Estimates, from a fitted model

# ML-estimated atomic volume Ω [Å³]
Cl2 H3 O3 P1 Se1 Sn2 is 17.86
GaSb0.96As0.04 is 28.3
Au3 O5 Rb1 is 15.90
F4 H3 Hg1 I2 N2 is 16.94
Bi1 Er1 O5 Si1 is 13.06
C4 F10 I1 Sb1 is 16.46
Ba3 Br1 Cr4 Cs3 F24 is 17.68
Ag14 Cs2 O14 Tb3 is 16.69
Ir1 Sb1 is 18.86
H9 Li2 Re1 [P-62m, no. 189] is 8.52
P7 Pt20 is 14.75
K2Zn3Ti4O12 is 12.81
Ag1 Se2 Y1 is 24.8
Fe2 O9 S3 is 12.93
YNbSe2O8 is 13.54
Ba1 Sn2 Y5 is 31.5
Ba2 O21 S2 Ta6 is 14.31
Cd1 F4 is 14.22
Ba3Pr2Ta2Sb2O8 is 19.27
H14PdC6N2Cl2O2 is 10.06
As1 Ni2 O6 Sc1 is 10.45
Ag14 Ba3 Na4 Sb8 is 24.5
Ba1 Ca5 S6 is 24.7
LaH12C5Se2Cl3 is 13.48
Li1 Mg1 O6 W1 Y1 is 11.03
Cd1 La2 Rb2 Sc2 Se8 is 28.9
Fe1 Ge1 Mg1 is 15.73
K3Yb0.9Er0.1S3O12 is 15.22
Cu1 Sb1 is 19.56
Cl5 H6 Se4 Zr5 [P-1, no. 2] is 18.30
Cd2 La5 Sn1 [I4/mcm, no. 140] is 32.6
Pb0.92Hg0.08Mg0.2Nb0.4Ti0.4O3 is 13.24